In place of calculations or measurements, all entries below give a machine-learned model's estimate of what the named method would yield. Some random noise has been added.

Evaluating the trapping energy (energy released when the neutral cluster binds one more neutral interstitial) for interstitial F bound to a complex of one vacancy and two Be on adjoining lattice sites in Si (Fd-3m) with ML-estimated HSE06 gives about 3.0 eV.
In the case of an extra F atom between lattice sites immediately neighbouring vanadium substituting for Ge in SiGe, ordered as zinc blende (the real alloy is random), the neutral-state binding energy from ML-estimated HSE06 is about 1.9 eV.
For the neutral-pair binding energy (positive when the pair is more stable than its separate neutral parts) for one Zr atom in place of a host Ge atom and substitutional Sb on the Ge site on neighbouring sites in SiGe (F-43m), the ML-estimated HSE06 value is 0.80 eV.
Note on Sn at a site normally held by Ge immediately neighbouring O on the Si sublattice in SiGe (F-43m): neutral-state binding energy with ML-estimated HSE06 is 0.77 eV.
ML-estimated HSE06 | silicon containing Zn at an interstitial site attached to a monovacancy with three Zn substituted in its first shell | attachment energy (one extra neutral interstitial joining a neutral cluster, positive if bound) | 3.2 eV
With ML-estimated HSE06, the interstitial detachment energy (cost of moving the added interstitial far from the cluster, all species neutral) for germanium containing an interstitial Zn atom attached to a dopant-vacancy complex of composition P2V is 4.5 eV.
ML-estimated HSE06 binding energy (drop in energy from two distant neutral defects to one neutral pair) for a single Fe atom replacing Si paired with the Cu interstitial at nearest-neighbour distance in SiGe (F-43m): about 2.0 eV.
For interstitial Na trapped by a vacancy decorated with four As on adjacent substitutional sites in silicon, the capture energy (drop in energy on adding one neutral interstitial to the neutral cluster) at the ML-estimated HSE06 level of theory is about 2.1 eV.
